Machine-learning estimates, not calculations

crystal, theory, remark, work of separation [J/m²]
C15 HfMo2(111) on trigonal SnS2(0001), ML-r2SCAN+rVV10, this method failed a lab check: work of separation, 3.66
cubic TiRu(111) on tetragonal CoGa3(111), ML-r2SCAN+rVV10, -, 4.33
tetragonal Ta3B2(111) on tetragonal Nb3Si2(100), ML-r2SCAN+rVV10, -, 4.72
cubic VN(100) on cubic RbAu(110), ML-r2SCAN+rVV10, this method failed a lab check: work of separation, 0.72
Fm-3m SnF3(100) on Pm-3m Mg3NF3(100), ML-r2SCAN+rVV10, -, 0.75
C49 ZrSi2(010) on orthorhombic RuP2(101), ML-r2SCAN+rVV10, this method failed a lab check: work of separation, 3.56
cubic Si(100) on cubic GaAs(100), ML-r2SCAN+rVV10, -, 1.84
cubic ZrRu(110) on tetragonal TmOI(001), ML-r2SCAN+rVV10, this method failed a lab check: work of separation, 0.97
P4/nmm PaAs2(001) on P63/mmc Co(0001), ML-r2SCAN+rVV10, -, 2.78
Fd-3m Ge(111) on P42/mnm MgF2(110), ML-r2SCAN+rVV10, -, 0.53
CuAu(101)–NbN(110) interface, ML-r2SCAN+rVV10, "this method has passed no lab check, and failed one on pairs that react", 2.8
fcc Au(100) on monoclinic TaSb2(20-1), ML-r2SCAN+rVV10, -, 1.73